Estimates, from a fitted model

For each compound: ML-estimated formation enthalpy [eV/atom]; ML-estimated highest zone-center phonon frequency [cm-1]; ML-estimated fusion temperature [K]; ML-estimated shear modulus [GPa]; ML-estimated mean atomic volume [Å³]
K3EuBr6 (potassium europium bromide), -2.0 190 905 6.8 37
intermetallic Y5Li24, 0.01 330 522 5.5 24
RbGa2Cl7 (rubidium gallium chloride), -1.6 420 450 5.7 29
intermetallic NaIn2, -0.17 170 678 13 27
intermetallic TaIr2, -0.60 210 2714 150 15.2
BrH4Al(SO4)2, -1.6 2700 614 18 12.1
AsCo2HO11Tm4, -2.7 1200 1716 61 11.6
LiH2ClO3, -0.77 2300 409 11 11.6
In2Si (indium silicide), 0.04 220 558 17 24
intermetallic Ba13Ni2, -0.03 120 780 4.9 55
NiWS4 (nickel tungsten sulfide), -0.56 460 1211 34 17.5
Cs4FeCl6 (cesium iron chloride), -2.0 240 795 7.4 35
NaPO2F2, -2.7 1100 655 13 13.8
Ba6ZrTe8 (barium zirconium telluride), -1.8 170 1730 17 40
Ba2NiO2Cl2, -2.5 520 1395 29 19.9
AlB6 (space group Pm-3m), 0.05 1200 1663 100 8.6
intermetallic Gd2W5, 0.09 240 2308 70 19.2
intermetallic ErRe2, -0.24 250 2767 68 18.3
Lu3OsSe7, -1.4 230 1664 28 23
Ag6As4Se9, -0.14 250 738 13 23
SnCd3S2Cl6, -1.1 350 783 11 26
Ti0.27Sn0.73O2 (titanium tin oxide), -2.3 800 1930 100 11.5
intermetallic RhW, -0.20 210 2549 160 14.5
FeI3, -0.30 210 619 7.8 36